Estimated by a model fitted to DFT

Crystal  Symmetry  System  Theory  Remark  Result
β-Ga2O3  C2/m  Mo on Ga's site next to Se on O's site  ML-estimated HSE06 hybrid DFT  -  E$_{b}$ (Mo$_\text{Ga}^{3+}$ + Se$_\text{O}^{0}$ ⇌ (Mo$_\text{Ga}$-Se$_\text{O}$)$^{3+}$, > 0 is attractive) 0.02 eV
polar orthorhombic hafnium dioxide  Pca2$_{1}$, #29  Al$_\text{i}$ migration, -1 charge state  surrogate r2SCAN meta-GGA  -  migration barrier 1.53 eV
4H-carborundum  P6$_{3}$mc, #186  complex formed by an O-for-Si substitution and a Ti-for-Si substitution (O$_\text{Si}$–Ti$_\text{Si}$)  surrogate HSE06 hybrid DFT  shallow levels aren't counted  trap depth E$_{c}$ − E$_{t}$ (+/0) 2.05 eV
zincblende Si$_{0.5}$Ge$_{0.5}$  -  complex formed by a Mg-for-Ge substitution and a Pd-for-Ge substitution (Mg$_\text{Ge}$–Pd$_\text{Ge}$), compositionally ordered alloy  ML-estimated HSE06 hybrid DFT  shallow levels aren't counted  trap level E$_{t}$ − E$_{v}$ (−/2−) 0.56 eV
α-aluminium oxide  R-3c, #167  complex formed by a Ca-for-Al substitution and a vanadium interstitial  surrogate HSE06 hybrid DFT  shallow levels aren't counted  trap level E$_{t}$ − E$_{v}$ (2+/+) 2.79 eV
zinc-blende InP  F-43m  Li on In's site next to interstitial P  ML-predicted HSE06 hybrid DFT  -  E$_{b}$ (p-type limit, E$_{F}$ = E$_{v}$, > 0 is attractive) 2.68 eV
gallium monoarsenide  -  complex formed by a K-for-Ga substitution and a Cr interstitial (K$_\text{Ga}$–Cr$_\text{i}$)  ML-HSE06 hybrid DFT  -  E$_{b}$ (K$_\text{Ga}^{-}$ + Cr$_\text{i}^{+}$ ⇌ (K$_\text{Ga}$-Cr$_\text{i}$)$^{0}$, > 0 is attractive) 1.23 eV
ordered crystalline indium gallium zinc oxide  P2/m, #10  P$_\text{i}$ migration, +3 charge state  estimated r2SCAN meta-GGA  -  migration barrier 1.58 eV
α-quartz silicon(IV) oxide  -  complex formed by a F-for-O substitution and interstitial O (F$_\text{O}$–O$_\text{i}$)  ML-estimated HSE06 hybrid DFT  -  E$_{b}$ (neutral pair from neutral constituents, > 0 is attractive) 4.67 eV
aluminium nitride  -  complex formed by a Si-for-Al substitution and a Li interstitial (Si$_\text{Al}$–Li$_\text{i}$)  ML-estimated HSE06 hybrid DFT  shallow levels aren't counted  trap level E$_{t}$ − E$_{v}$ (2+/0) 4.53 eV
Si2N2O  Cmc21  F on O's site next to interstitial Co  surrogate HSE06 hybrid DFT  -  E$_{b}$ (F$_\text{O}^{-}$ + Co$_\text{i}^{0}$ ⇌ (F$_\text{O}$-Co$_\text{i}$)$^{-}$, > 0 is attractive) 0.74 eV
monoclinic zirconium oxide  P2$_{1}$/c, #14  complex formed by a Be-for-Zr substitution and a Ca-for-Zr substitution (Be$_\text{Zr}$–Ca$_\text{Zr}$)  ML-predicted HSE06 hybrid DFT  shallow levels aren't counted  trap level E$_{t}$ − E$_{v}$ (−/2−) 1.42 eV
gallium monophosphide  -  Br$_\text{i}$ migration, +1 charge state  surrogate HSE06 hybrid DFT  -  migration barrier 1.16 eV
Cu2O  Pn-3m  I migration by the interstitial mechanism, cuprite, charge -1  estimated r2SCAN meta-GGA  -  migration barrier 0.61 eV
rhombohedral lithium metatantalate  R3c, #161  As$_\text{i}$ migration, -1 charge state  ML-r2SCAN meta-GGA  -  migration barrier 0.67 eV
beta-Si3N4  P63/m  In on Si's site next to Si on N's site  estimated HSE06 hybrid DFT  -  E$_{b}$ (In$_\text{Si}^{-}$ + Si$_\text{N}^{+}$ ⇌ (In$_\text{Si}$-Si$_\text{N}$)$^{0}$, > 0 is attractive) 0.75 eV
zinc monoxide  -  complex formed by a P-for-O substitution and a Li interstitial (P$_\text{O}$–Li$_\text{i}$)  ML-HSE06 hybrid DFT  -  E$_{b}$ (neutral pair from neutral constituents, > 0 is attractive) 1.83 eV
h-boron nitride  -  complex formed by a Mg-for-B substitution and a vacant B site (Mg$_\text{B}$–Va$_\text{B}$)  ML-predicted HSE06 hybrid DFT  -  E$_{b}$ (neutral pair from neutral constituents, > 0 is attractive) 3.91 eV
tetragonal tin(II) oxide  P4/nmm, #129  C$_\text{i}$ migration, neutral  ML-estimated HSE06 hybrid DFT  -  migration barrier 1.34 eV
bixbyite yttrium(III) oxide  -  complex formed by a Sc-for-Y substitution and a Zr-for-Y substitution (Sc$_\text{Y}$–Zr$_\text{Y}$)  ML-HSE06 hybrid DFT  shallow levels aren't counted  trap level E$_{t}$ − E$_{v}$ (2+/+) 0.35 eV
rutile tin(IV) oxide  P4$_{2}$/mnm, #136  complex formed by a C-for-O substitution and a Sc-for-Sn substitution (C$_\text{O}$–Sc$_\text{Sn}$)  ML-estimated HSE06 hybrid DFT  -  E$_{b}$ (C$_\text{O}^{4+}$ + Sc$_\text{Sn}^{-}$ ⇌ (C$_\text{O}$-Sc$_\text{Sn}$)$^{3+}$, > 0 is attractive) 2.36 eV
elemental silicon  -  complex formed by a N substitutional and a Fe interstitial (N$_\text{Si}$–Fe$_\text{i}$)  estimated HSE06 hybrid DFT  shallow levels aren't counted  trap level E$_{t}$ − E$_{v}$ (+/0) 0.44 eV
gallium mononitride  -  complex formed by a Be-for-Ga substitution and a H interstitial (Be$_\text{Ga}$–H$_\text{i}$)  estimated HSE06 hybrid DFT  -  E$_{b}$ (Be$_\text{Ga}^{-}$ + H$_\text{i}^{+}$ ⇌ (Be$_\text{Ga}$-H$_\text{i}$)$^{0}$, > 0 is attractive) 1.64 eV
diamond (carbon)  -  complex formed by a single vacancy and a Cr interstitial (Va$_\text{C}$–Cr$_\text{i}$)  ML-HSE06 hybrid DFT  shallow levels aren't counted  trap level E$_{t}$ − E$_{v}$ (+/0) 1.67 eV